compound, symmetry, case, functional, result
Ge2Pt23Rh38, Cmmm, -, ML-r2SCAN, volume-normalized absorption cross section of a small nanosphere in water (400–700 nm) 8.99 μm²/μm³
Y4ZrPS2, P2/m, -, ML-r2SCAN, C66 56.2 GPa
LaAgGeO4, No. 129, (100) face, ML-r2SCAN, "predicted E_g,surf 1.67 eV"
CsCrP2Se7, C2, -, ML-r²SCAN and HSE06, total infrared intensity 2029 km/mol
Zn4Co2RuGa, No. 216, -, ML-r2SCAN, density of states at the Fermi energy 0.378 per eV per atom
AgCo4Al5, No. 118, -, ML-r2SCAN, phonon zero-point energy E_ZP 47.3 meV/atom
Ba3CaLa2Cu6O13, P-1, -, ML-r2SCAN, largest atom-resolved magnetic moment 0.49 Bohr magnetons
Ba2Si2Mg15, No. 166, -, ML-r2SCAN, Young's modulus (Y) 67 GPa